Source of all values: a machine-learned model estimating the named method's output, not calculations or measurements. Some random noise has been added.

Applied to the Ga-on-Ge substitution at the junction of ZrGe2 and Ge(110) (remark: an idealized interface), estimated r2SCAN gives the segregation energy per atom (most stable interface position minus a position inside the semiconductor) as about -0.52 eV.
Question: For La on the Si sublattice and a single Zr interstitial side by side in SiGe (F-43m), what is the neutral-pair binding energy (positive when the pair is more stable than its separate neutral parts) in estimated HSE06? Answer: 2.4 eV.
Turning to zinc-blende AlAs containing the Mo_i defect and the Te_As substitutional defect as nearest neighbours, the estimated HSE06 neutral complex binding energy amounts to 0.3 eV.
We report the estimated r2SCAN dopant segregation energy (positive if the dopant prefers the semiconductor interior to every interface site) for Mg on a host lattice site at the boundary between Si(110) and a film of RuO2 (remark: an idealized interface) as -2.8 eV.
The complex binding energy (sum of the two neutral formation energies minus that of the neutral pair) obtained with estimated HSE06 for substitutional Sb on the O site and a single O interstitial in adjacent positions in the Hf0.5Zr0.5O2 in hafnia's polar orthorhombic form, with Hf and Zr in alternate (001) planes lattice is 2.40 eV.
Within the estimated HSE06 approximation, the incremental interstitial binding energy for Li at an interstitial site held at a dopant-vacancy complex of composition S2V in germanium (remark: all defects neutral) takes the value about 2.1 eV.
